Surrogate-model predictions

Fm-3m TiN(100) on top of P6/mmm VB2(10-12) / ML-r2SCAN+rVV10 / work of separation W_sep 3.5 J m-2
Fm-3m Pt(111) on top of Pnnm FeAs2(101) / ML-r2SCAN+rVV10 (remark: this method failed a lab check: work of separation) / work of separation W_sep 3.1 J m-2
Pnma BaI2(001) on top of Fm-3m BaS(100) / ML-r2SCAN+rVV10 / work of separation W_sep 0.4 J m-2
P6_3/mmc Pt2B(10-10) on top of P-4m2 AlInAs2(112) [zincblende (110)] / ML-r2SCAN+rVV10 (remark: this method failed a lab check: work of separation) / work of separation W_sep 1.7 J m-2
P2_13 CoSi(110) on top of Fmmm Rb2P3(111) / ML-r2SCAN+rVV10 (remark: this method failed a lab check: work of separation) / work of separation W_sep 1 J m-2
C2/m BiSe2(10-1) on top of P2_1/c ZrO2(110) / ML-r2SCAN+rVV10 / work of separation W_sep 0.7 J m-2
P2_1/m HfS3(001) on top of P-3m1 CaMg2As2(0001) / ML-r2SCAN+rVV10 / work of separation W_sep 0.5 J m-2
Pca2_1 PtGeSe(010) on top of Fm-3m Cs2GeF6(110) / ML-r2SCAN+rVV10 / work of separation W_sep 0.2 J m-2
P-3m1 Sc2C(0001) on top of Im-3m Cr(110) / ML-r2SCAN+rVV10 / work of separation W_sep 2.8 J m-2
P6_3/mcm Y5Ge3(0001) on top of P6_3/mmc Zr(0001) / ML-r2SCAN+rVV10 / work of separation W_sep 2.8 J m-2
R-3 CaSnO3(0001) on top of P6_3/mmc BaNiO3(10-10) / ML-r2SCAN+rVV10 / work of separation W_sep 1.3 J m-2
Fm-3m Cu(110) on top of C2/m In2Ge2O7(110) / ML-r2SCAN+rVV10 (remark: this method failed a lab check: work of separation) / work of separation W_sep 1.6 J m-2
Pm-3m FeCo(110) on P-3m1 HfS2(0001) / ML-r2SCAN+rVV10 (remark: this method failed a lab check: work of separation) / work of separation W_sep 1.3 J m-2
R-3c Ni3C(10-14) on top of P6_3/mmc Nb4AlC3(0001) / ML-r2SCAN+rVV10 / work of separation W_sep 4.7 J m-2
R32 Ni3Se2(10-11) on top of P-3m1 Ta2C(01-11) / ML-r2SCAN+rVV10 / work of separation W_sep 2.4 J m-2
Pmmn RuB2(110) on top of Fm-3m Rh(111) / ML-r2SCAN+rVV10 / work of separation W_sep 4.5 J m-2